Surrogate-model predictions

{"formula": "monoclinic HfO2", "sg": "P21/c", "case": "Lu on Hf's site next to Mg on Hf's site", "xc": "surrogate HSE06", "remark": "shallow levels aren't counted", "transition level ε(+2/+1) measured from the VBM [eV]": 0.17}
{"formula": "wurtzite GaN", "sg": "P6_3mc", "case": "Al–Co complex (Al(Ga)–Co(i))", "xc": "ML-HSE06", "remark": "shallow levels aren't counted", "transition level ε(+2/+1) measured from the VBM [eV]": 1.34}